# Machine-learning estimates for known or invented materials (not simulated directly)

ML-r2SCAN run on La2CuTiSe5 (Cmc2_1), calculated at 300 K finished: ρc_v = 1.7 MJ/(m³ K)
ML-r2SCAN run on NaNbN2 (R3), at 300 K finished: ρc_v = 2.2 MJ/(m³ K)